Machine-learning estimates for known or invented materials (not first-principles results)

We ran ML-DFT-r2SCAN on Bi₂SrO₄ [P4/ncc] and found that its bulk modulus is 35.6 GPa.

We ran ML-DFT-r2SCAN on ThInCo₁₀Si₂Ge₂ [P4/mmm] and found that its bulk modulus is 167 GPa.

We ran ML-DFT-r2SCAN on BaCa₂LaAu [P4/mmm] and found that its bulk modulus is 24.8 GPa.

When ZrZnGa [P4/nmm] is calculated with ML-DFT-r2SCAN, the bulk modulus is 114 GPa.

We ran ML-r²SCAN+rVV10 on TlLiBi2Se4 [R-3m] and found that its bulk modulus is 41.9 GPa.

When ZnCo2B21H18N12 [I-4m2] is calculated with ML-r²SCAN+rVV10, the bulk modulus is 47.9 GPa.

We ran ML-DFT-r2SCAN on SrV₄O₁₀ [P2₁/m] and found that its bulk modulus is 77 GPa.

We ran ML-DFT-r2SCAN on Ti₂CrPt [P4/mmm] and found that its bulk modulus is 173 GPa.

We ran ML-r²SCAN+U on LaMnTeO₆ [C2/c] and found that its bulk modulus is 130 GPa.

When CsTlTe2 [Fd-3m] is calculated with ML-r²SCAN+rVV10, the bulk modulus is 24.1 GPa.

We ran ML-r²SCAN+rVV10 on SmCaF5·H2O [Cm] and found that its bulk modulus is 76 GPa.

When Sr₅Li₂ZnSnO₉ [P3̄m1] is calculated with ML-DFT-r2SCAN, the bulk modulus is 100 GPa.